ML estimates.

Q: What does ML-r²SCAN give for Pd3Hg4 (P4/mmm)?
A: The α_V/3 at room temperature is 19.4 10⁻⁶/K.

Q: What does ML-r2SCAN+rVV10 give for cubic BaO(100)/tetragonal ZrSiS(001) (remark: this method failed a lab check)?
A: The ideal work of separation is 0.45 J m⁻².

Task: estimate the ML-r2SCAN+rVV10 result for Na4BaCl6 (Cmcm).
Answer: hole mass 3.15 m0

Q: What does ML-r²SCAN give for Li2La4Sn2Te2O9 (P2_1) (temp. 300 K)?
A: The lattice thermal conductivity κ_l in the absence of isotopic disorder is 2.15 W m-1 K-1.

Q: What does ML-r²SCAN give for Ba8Ga (R3m)?
A: The predicted band gap is 0.00 eV.

Task: estimate the ML-r²SCAN result for amorphous 35.2La2O3-59.2SiO2-5.6Al2O3 (mol%) (remark: a learned potential made the glass).
Answer: predicted E_g including tail states 4.51 eV

Task: estimate the ML-r2SCAN with HSE06 band edges result for substitutional Cl on the O site (Cl_O) in Mg2As2O7 (C2/m) (remark: further charges may be stable).
Answer: trap level E_t − E_v (0/+) 3.75 eV

Q: What does ML-HSE06 give for interstitial Ru in RuP3 (P-1) (remark: further charges may be stable)?
A: The trap level E_t − E_v (0/+) is 1.03 eV.

Task: estimate the ML-HSE06 + SOC result for InP/In0.25Al0.75As on GaAs(001) (remark: this method failed a lab check).
Answer: VBM of InP relative to In0.25Al0.75As 0.00 eV

Task: estimate the ML-HSE06 result for the (001) surface of NdGaO3 (P-1) (from the bulk band edges) (remark: 4f levels left out).
Answer: IP 7.07 eV

Q: What does ML-r²SCAN give for amorphous Mg28Si9Te63 (remark: a learned potential made the glass)?
A: The static dielectric constant is 14.4.

Task: estimate the ML-r²SCAN result for Sr3Rh2Sb4(31-1) surface (C2/m).
Answer: E_surf 0.57 J m⁻²